A fitted model's guesses for real and hypothetical materials (not simulated directly)

Task: estimate the ML-DFT-r2SCAN result for TiPtSn [F-43m, cubic] (at 300 kelvin).
Answer: isotopically pure lattice thermal conductivity 18.3 W/(m K)

Task: estimate the ML-r2SCAN+rVV10 result for the Sc(10-10)/single-layer MoTe2 contact.
Answer: unrelaxed work of separation 1.84 J/m²

Q: What does ML-r2SCAN+rVV10 give for the Pb(001)–IrSi(010) interface (remark: this method failed a lab check)?
A: The work of separation is 1.76 J/m².

Task: estimate the ML-r2SCAN+rVV10 result for a stack of two MgPTe3 monolayers (remark: this method failed a lab check).
Answer: work of separation 0.247 J/m²

Task: estimate the ML-DFT-r2SCAN result for Ti15RuS32 [R-3m, rhombohedral].
Answer: estimated band gap 0.00 eV

Q: What does ML-r2SCAN+rVV10 give for non-crystalline Se62As22Te16 (remark: a learned potential made the glass)?
A: The formation energy is 0.04 eV/atom.

Task: estimate the ML-DFT-r2SCAN result for Co3ZnGa2 [P6/mmm, hexagonal].
Answer: estimated band gap 0.00 eV

Q: What does ML-DFT-HSE06 give for Ca3Fe2O5I2 [I4/mmm, tetragonal]?
A: The estimated band gap is 3.07 eV.

Task: estimate the ML-HSE06 + SOC result for the interface of InGaAs (In content 87.5%) with InAlAs (In content 75%) on a (001) GaSb substrate (remark: this method failed a lab check).
Answer: hole barrier from the first layer into the second 0.09 eV

Q: What does ML-DFT-r2SCAN give for a neutral C vacancy in HfTi3C4 [Pm-3m] (C-rich)?
A: The formation energy is 0.62 eV.

Q: What does ML-r2SCAN+rVV10 with HSE06 band edges give for tetragonal FePt(101) on top of monoclinic SrGa4O7(100) (remark: this method failed a lab check)?
A: The electron barrier is 1.51 eV.

Q: What does an ML model of a dielectric-dependent hybrid + SOC give for the interface of SrHfO3 with KTaO3 on a (001) Ba0.5Ca0.5ZrS3 substrate (remark: this method failed a lab check)?
A: The hole barrier from the first layer into the second is -0.22 eV.

Task: estimate the ML model of the study of adsorption in HSE06 (starting from r2SCAN's structures) result for a V2AgCoP2(11-1) slab [P21/m, monoclinic].
Answer: adsorption energy of HCOO by HSE06 -2.16 eV

Q: What does ML-r2SCAN on a learned potential's paths give for In hopping between interstitial positions in Zn9InGa7As14 [P-3, trigonal] (ion charge: 3, path: the easiest)?
A: The migration barrier is 0.69 eV.

Q: What does ML-DD-RSH-CAM give for the N vacancy in chalcopyrite BeGeN2 (remark: further charges may be stable)?
A: The transition level above valence band (0/-1) is 4.37 eV.

Task: estimate the ML-DFT-r2SCAN result for a film of Nb4N5 on GaSb(110).
Answer: interface energy 1.53 J/m²

Task: estimate the ML-DFT-HSE06 result for Ca2Cu3O5 [Cmmm, orthorhombic].
Answer: electronic permittivity 4.94

Task: estimate the ML-DFT-r2SCAN result for crystalline Pt3ScN4/a-HfSiO4, with 4.5 interfacial O atoms per nm² (remark: a learned potential made the glass; this method failed a lab check).
Answer: effective work function 5.26 eV

Task: estimate the ML-r2SCAN+rVV10 with HSE06 band edges result for layered LiNbO2(0001)/trigonal Te(10-10).
Answer: valence offset (film less substrate) 0.19 eV

Task: estimate the ML-r2SCAN+rVV10 with HSE06 band edges result for the Rh(111)–SnO(001) interface.
Answer: electron barrier -0.06 eV

Q: What does ML-DFT-r2SCAN give for ZrNbO4 [C2/c, monoclinic]?
A: The shear modulus is 84 GPa.

Task: estimate the ML-DFT-r2SCAN result for the neutral O vacancy in RbMgNbO4 [Pna21, orthorhombic] (O-rich regime).
Answer: formation energy 5.86 eV

Task: estimate the ML-DFT-r2SCAN result for In3AsO7 [P21/m, monoclinic].
Answer: electron effective mass 0.233 m_e

Task: estimate the ML-r2SCAN+U result for Ni17O24 [P2/m].
Answer: formation energy -1.01 eV/atom

Task: estimate the ML-r2SCAN+rVV10 result for CsSc2S3 [P-3m1, trigonal].
Answer: shear modulus 39.7 GPa

Task: estimate the ML-DFT-r2SCAN result for a Ca3Na4I10(001) slab [C2/m, monoclinic].
Answer: ionization potential 6.92 eV

Task: estimate the ML-DFT-r2SCAN result for Au2GaSi2 [C2/m].
Answer: estimated band gap 0.00 eV

Q: What does ML-r2SCAN with HSE06 band edges give for HfGe on AlGaAs2(001) (remark: this method failed a lab check)?
A: The electron barrier is 0.84 eV.

Task: estimate the ML-DFT-HSE06 result for non-crystalline Se37As29Ge21Te13 (remark: a learned potential made the glass).
Answer: estimated gap without tail states 1.80 eV

Task: estimate the ML-r2SCAN+U result for TaO2F [Imma, orthorhombic].
Answer: estimated band gap 3.27 eV

Task: estimate the ML-DD-RSH-CAM result for Mg on Ga's site in GaAlP2 [P-4m2] (remark: further charges may be stable).
Answer: transition level above valence band (0/-1) 0.06 eV

Task: estimate the ML-RPBE result for the (111) surface of FeCuH [P4/mmm].
Answer: adsorption energy of N by RPBE 0.06 eV